intermetallic Ni₂Pt₅Zn (Pbam) was studied in ML-r²SCAN, where its heat of formation equals -0.23 eV atom⁻¹.

Mg₄Al₇Zn₃Ga₄Ag₈ (P1) was studied in ML-r²SCAN, where its heat of formation equals -0.05 eV atom⁻¹.

Within ML-r²SCAN, Sr₃Pd₂As₃ (strontium palladium arsenide) (Cmcm) is found to have a heat of formation of -1.09 eV atom⁻¹.

Within ML-r²SCAN, ZnSn₂Sb₂ (zinc tin antimonide) (C2) is found to have a heat of formation of -0.03 eV atom⁻¹.